Surrogate-model predictions

Within surrogate DFT-HSE06, the vacancy-Te pair (Va(Al)–Te(O)) in theta-Al2O3 (C2/m, #12) (remark: shallow levels aren't counted) is found to have an acceptor level (0/-) above Ev of 2.57 eV.
Within surrogate DFT-HSE06, the Sc-La pair (Sc(Al)–La(Al)) in aluminum nitride AlN is found to have a binding energy Eb for La(Al)^0 + Sc(Al)^0 + e⁻ → (La(Al)-Sc(Al))^- (energy cost of separating the pair) of 0.06 eV.
Within estimated DFT-r2SCAN, migration of the Sc(Cd)–Va(Cd) pair in cadmium telluride CdTe (1- charge state) is found to have a migration barrier of 1.19 eV.
The K-K pair (K(i)–K(Ge)) in Ge was studied in ML-estimated DFT-HSE06, where its binding energy Eb for EF at the CBM (energy cost of separating the pair) equals 1.08 eV.